Crystal, Space group, Method, Predicted band gap [eV]
TaInO, R-3m, ML-r²SCAN, 0.00
YZn2Hf5, I4/mmm, ML-r²SCAN, 0.00